Machine-learning estimates, not calculations

{"compound": "zinc-blende GaAs", "system": "nearest-neighbour configuration of F occupying one As site and an interstitial H atom", "method": "surrogate HSE06", "neutral binding energy [eV]": 2.13}